A machine-learned model estimated all of the following values to approximate the stated functional; they are not calculations or measurements. Some random noise has been added.

The table lists the ML-predicted r²SCAN relaxed adhesion energy (work per area to split the interface, minimized over which surface keeps the impurity) for a film of Ga(010) on 4H-type SiC(11-20) with a sheet density of 5.6e14 nitrogen atoms per cm² at the interface (remark: not checked against measurements) as 2.54 J/m2.
In the case of Pd(001) deposited over boron at 0.81 monolayer coverage on polar orthorhombic hafnia-type HfO2(210) (remark: not checked against measurements), the relaxed work of separation (cost per unit area of detaching the film, with the impurity on the more favourable face) from ML-predicted r²SCAN is 1.2 J/m2.
At the ML-predicted r²SCAN level, the relaxed film-substrate work of separation for Nb2O5(111) covered first with oxygen at a dose of 6.9e14 cm^-2 and then with Ag(111) (remark: not checked against measurements) is about 0.9 J/m2.
ML-predicted r²SCAN puts the interface segregation energy for aluminum occupying one Si site at the junction of TiPt3 and Si(001) (remark: an idealized interface) at -1.28 eV.
